A fitted model's guesses

[ML-r2SCAN] Ag3TaSe4 in #31: estimated band gap = 1.4 eV
[ML-r2SCAN] Sc3BiSe in P-4m2: estimated band gap = 0.0 eV
[ML-r2SCAN] Al3OF7 in R3: estimated band gap = 7.3 eV
[ML-r2SCAN+rVV10] Rb3La8S12 in #10: estimated band gap = 0.0 eV